Formula, Symmetry, Method, Remark, Result
crystalline ZrN on amorphous SiO2, -, ML-r2SCAN, a learned potential made the glass; this method failed a lab check, metal gate effective work function 3.1 eV
La16ZnPdPt7Au7, Ibam, ML-r2SCAN, -, formation energy -1.0 eV/atom
Sr₂MgHfS₅, Cmc2₁, ML-r2SCAN, without LO-TO splitting, highest phonon wavenumber at q = 0 (without LO–TO splitting) 420 cm^-1
cubic KF (100) on top of cubic RuSi (100), -, ML-r²SCAN+rVV10 with HSE06 band edges, -, valence band offset Ev(KF) − Ev(RuSi) -5.3 eV
Co₂Ge₂O₇, P3̄, ML-r2SCAN, -, ε∞ 5.0
amorphous Zr38C51Ni11, -, ML-r2SCAN, a learned potential made the glass; the modulus is about 15% above a fully relaxed glass's, E 168 GPa
GaAs0.8125Sb0.1875/CdS0.625Te0.375 on InP(001), -, ML-HSE06 + SOC, this method failed a lab check, valence band offset Ev(GaAs₀.₈₁₂₅Sb₀.₁₈₇₅) − Ev(CdS₀.₆₂₅Te₀.₃₇₅) 0.6 eV
Pr₇GaNb₈O₃₂, Imma, ML-r²SCAN0, -, static εr 37